Machine-learning estimates, not calculations

Crystal & Functional & Remark & Interface separation energy [J/m²] \\
\hline
F$\bar{4}$3m BeSe (100) covered by I4$_{1}$/amd MoB (001) & estimated r2SCAN+rVV10 & this method failed a lab check: work of separation & 1.3 \\
Pm$\bar{3}$n Mo$_{3}$Ga (110) covered by Pnma Ni$_{2}$Si (100) & estimated r2SCAN+rVV10 & - & 4.49 \\